README: all listed values are machine-learned estimates of what the stated method would give and should not be cited as calculations or measurements. Some random noise has been added.

The estimated HSE06 result for the pair binding strength (energy by which the neutral pair lies below its separate neutral constituents) of a defect pair in anatase TiO2 with a single C atom replacing Ti next to interstitial Cu is about 1.0 eV.
Q: What is the estimated HSE06 defect-pair binding energy for a complex of Cu at an interstitial site and an extra Cu atom between lattice sites at nearest-neighbour separation in BN (F-43m) (remark: all defects neutral)? A: about 1.7 eV.
The impurity-modified work of separation that estimated r2SCAN assigns to Au(111) on rutile-type SnO2(110) with 8.2 atoms/nm² of Si trapped beneath the film (remark: not checked against measurements) is 1.7 J/m².
With estimated r2SCAN, the relaxed work of separation (impurity left on the energetically preferred surface) for Ga(010) on WSi2(001) (molybdenum disilicide structure) with F at 8.7 atoms per nm² between them (remark: not checked against measurements) is about 0.3 J/m².
For a pair of adjacent defects in In0.5Ga0.5As, with In and Ga in alternate (001) planes (the real alloy is mostly random) comprising a single F interstitial and an interstitial vanadium atom (remark: all defects neutral), the binding energy expected from estimated HSE06 is 1.4 eV.
The short answer is that the estimated r2SCAN relaxed separation energy per unit area for W(110) in contact with LaScO3(100) (orthorhombic perovskite structure) across an interface containing N impurities at 1.3e15 cm⁻² (remark: not checked against measurements) is 0.1 J/m2.
With the estimated r2SCAN functional, the dopant segregation energy (best interface site relative to the semiconductor interior, negative if the interface is preferred) for Mg occupying one Si site at the interface that Si(001) forms with PtZn (remark: an idealized interface) works out to -3.0 eV.
With exchange and correlation described by estimated HSE06, the neutral-state binding energy for the S_Si substitutional defect paired with a substitutional Sc atom at nearest-neighbour distance in silicon is 2.9 eV.
Note that the estimated r2SCAN interface segregation energy (referenced to the dopant inside the semiconductor, negative if the best interface site attracts it) for the Sr/Si(111) heterointerface hosting substitutional Mg on the Si site (remark: an idealized interface) is -3.8 eV.
With exchange and correlation described by estimated HSE06, the neutral-pair binding energy (positive when the pair is more stable than its separate neutral parts) for substitutional Ru on the Ge site adjacent to the vanadium interstitial in SiGe, ordered as zinc blende (the real alloy is random) is about 1.4 eV.
Modelling substitutional Co on the Ga site paired with a single Si atom replacing N at nearest-neighbour distance in wurtzite GaN (remark: all defects neutral) with estimated HSE06, one finds that the defect-defect binding energy is about 2.6 eV.
Going by estimated r2SCAN, the solute segregation energy (energy with the dopant at its preferred interface site less that with it in the semiconductor) for C at an interstitial site at the boundary between Ge(001) and a film of Yb3Ge5 (AlB2 type with ordered vacancies) (remark: an idealized interface) should be -2.74 eV.
The pair binding energy that estimated HSE06 assigns to germanium containing interstitial Li and the Hf interstitial as nearest neighbours (remark: all defects neutral) is about 0.8 eV.
